Predictions of a model fitted to DFT for known or invented materials

## tetragonal LiIn4 (No. 139)
ML-r2SCAN results
interband ε2 (1 eV): 43.4

## orthorhombic PdSe2(001) on monoclinic As2Se3(010)
ML-r²SCAN+rVV10 results
interface dipole: 0.07 eV

## tetragonal HoAs2O4Cl (No. 123)
ML-r2SCAN results
strongest infrared line's intensity: 3785 km/mol

## monoclinic NaBa2AlS4 (No. 11), calculated at 300 K
ML-r²SCAN+rVV10 results
median free path (heat carriers): 9.4 nm

## hexagonal Sc2Fe2O5 (No. 194)
ML-HSE06 results
volume: 11.7 Å³ per atom

## tetragonal Ag2LaInSe4 (No. 82)
ML-r²SCAN shifted to the HSE06 gap results
onset of direct absorption at 10 per μm: 2.65 eV

## tetragonal BaGdCuO2(BO3) (No. 100)
ML-r²SCAN and HSE06 results
elastic constant (C44): 46.4 GPa

## Hf9Te45Se46 glass
ML-r²SCAN+rVV10 results
remark: a learned potential made the glass
mean coordination: 2.7